hexagonal NiRh3Al2 intermetallic (space group P6_3/mmc, hexagonal); ML-r²SCAN; reflectance at a wavelength of 633 nm 61.8 %
galenobismutite (PbBi2S4); ML-r²SCAN+rVV10 shifted to the HSE06 gap; direct-transition absorption onset at α = 10 × 10⁴ cm⁻¹ 2.31 eV
orthorhombic zirconium nickel boride (Zr2Ni3B5) (space group Ibam, orthorhombic); ML-r²SCAN; density ρ 6.95 g/cm3
monoclinic indium gallium telluride (In2Ga7Te9) (space group C2/m, monoclinic); ML-r²SCAN+SOC; conduction-band spin splitting Δ_c 0.0 meV
LiAgSnHgTe4 (space group P-1); ML-HSE; predicted E_g^dir 1.01 eV
Cs2NiSe2 (space group P1); ML-r²SCAN; non-SOC r2SCAN band gap 0.91 eV
orthorhombic rubidium tin phosphide (Rb2SnP2) (space group Ibam, orthorhombic); ML-r²SCAN+rVV10 and r²SCAN; wavenumber ν̃ of the most intense IR line 265 1/cm
monoclinic H6C9SI2N3 (space group P2_1/c, monoclinic); ML-r²SCAN+rVV10; density-of-states mass m_d* for holes 4.7 m_0
monoclinic Y2Ge4CN6 (space group P2_1/c, monoclinic); ML-r²SCAN; F_vib(50 K) 76.6 meV per atom
monoclinic sodium lithium americium iodide (Na2LiAmI6) (space group Pm, monoclinic); ML-r²SCAN+rVV10 shifted to the HSE06 gap; static refractive index n(0) 2.01
trigonal calcium dodecahydro-closo-dodecaborate (space group P31c, trigonal); ML-r²SCAN; predicted band-gap deformation potential dE_g/d ln V -1.31 eV
Ba6Ca2Mn15Zn5Si12 (space group P-4); ML-r²SCAN; C_abs/V of a small sphere in water (700–1350 nm) 4.76 μm²/μm³
monoclinic Mg4AgSn intermetallic (space group C2/c, monoclinic); ML-r²SCAN; imaginary part of the dielectric constant due to interband transitions at 3 eV 8.6
CuCl2 (space group C2/m), at 300 K; ML-r²SCAN+rVV10; four-phonon percentage of the total scattering rate of heat-carrying phonons 18.9
Hf2Fe3Ag12Ru9 (space group P4/m); ML-r²SCAN; logarithmic derivative of the magnetic moment with respect to volume 0.57
hexagonal Sr2Mg6Zn3 intermetallic (space group P-62m, hexagonal); ML-r²SCAN; smallest principal value of unscreened ħω_p 4.17 eV